| Compound | Space group | Functional | Result |
|---|---|---|---|
| Pt(111) on CaF2(111) (fluorite structure) | - | ML-r²SCAN+rVV10 with HSE06 band edges | electron barrier 5.01 eV |
| ordered Na2TaBr0.75Cl5.25 | P1 | ML-r²SCAN+rVV10 | energy of formation -1.76 eV/atom |